crystal	symmetry	case	theory	remark	result
Tm₂O₂Se	P-3m1, No. 164	diffusion of interstitial thulium, ion charge: 2, path: the easiest	ML-r2SCAN on a learned potential's paths	-	migration barrier Em 1.9 eV
GaZnRu₂	Fm-3m, No. 225	Ga/Zn site exchange, charge: 0	ML-DFT (r2SCAN)	-	formation energy of a pair of neighbouring anti-site defects 0.0 eV
Ca₂SrI₆	C2/m, No. 12	-	ML-r2SCAN+rVV10 and HSE06	-	static εr 6.2
Ca₂BaSi₂O₇ (100)	C2/c, No. 15	from the bulk band edges	ML-DFT (r2SCAN)	-	ionization potential (IP) 4.9 eV
Nb2CAs	P63/mmc	-	ML-DFT (r2SCAN)	-	electron-phonon resistivity at 300 K 19 μΩ-cm
SnTiO₄	Cm, No. 8	manganese replacing tin	ML-hybrid DFT (HSE06)	further charges may be stable	(0/1-) defect level above the top of the valence band 2.0 eV
NbMgLiO₄	P1, No. 1	-	ML-r2SCANh	-	formation energy -2.9 eV/atom
ErTaO₄ on Ge	-	-	ML-r2SCAN with hybrid band edges	a learned potential made the glass; this method failed a lab check; 4f levels left out	ΔEc (insulator minus the semiconductor) 2.3 eV
Ga₃BAs₄	I-42m, No. 121	-	ML-DFT (r2SCAN)	-	high-frequency dielectric constant ε∞ (r2SCAN) 12
Yb₂O₃	Pbcn, No. 60	ytterbium interstitial	ML-hybrid DFT (HSE06)	further charges may be stable	(0/1-) defect level above the top of the valence band 4.4 eV
AlCd₂AgSe₄ (110)	I-4, No. 82	-	ML-r2SCAN+rVV10	-	E_surf 0.6 J/m²
PtCa5Ge4	P-3m1	-	ML-r2SCAN+rVV10	-	bulk modulus K 53 GPa